Neural-network predictions for known or invented materials

We ran ML-r2SCAN on HfZrRhCu (space group #216) and found that its estimated Eg is 0.00 eV. We ran ML-r2SCAN on SrCo2Ag3 (space group P6/mmm) and found that its formation energy from the elements is 0.14 eV atom⁻¹. When amorphous Ba61Ta39 oxide is calculated with ML-r²SCAN with HSE06's shift (remark: a learned potential made the glass; this method failed a lab check), the estimated Tauc-plot optical bandgap is 5.16 eV. We ran ML-HSE06 on Nd6Ge3Se14 (space group #143) (remark: 4f levels left out) and found that its estimated Eg is 1.58 eV. We ran ML-r²SCAN with HSE06 band edges on a S-site vacancy in BiSbO2S (space group #4) (remark: further charges may be stable) and found that its (0/−1) charge transition level above the VBM is 2.17 eV. When Mo4Zn5Ga5 (space group #65) is calculated with ML-r2SCAN, the estimated Eg is 0.00 eV. We ran ML-HSE06 on Sn3PtTe8 (space group Fd-3m) and found that its estimated Eg is 0.00 eV. When Li3Zr15AlNi4 (space group P1) is calculated with ML-r2SCAN, the shear modulus is 36.0 GPa. When the strontium germanate–BiAlO3 heterointerface on Ba0.5Sr0.5TiO3(001) is calculated with an ML model of a dielectric-dependent hybrid + spin-orbit coupling (remark: this method failed a lab check), the conduction band offset (second layer relative to the first layer) is 1.12 eV. When MgPdPt (space group #55) is calculated with ML-r2SCAN, the estimated Eg is 0.00 eV. We ran ML-r²SCAN+rVV10 on Tl and Se on each other's sites in Tl2Se3 (space group P61) (charge: 0) and found that its antisite pair formation energy (nearby sites) is 1.82 eV. We ran ML-r2SCAN on Y2Cu3NiIr6 (space group P2) and found that its plasma frequency is 2.91 eV.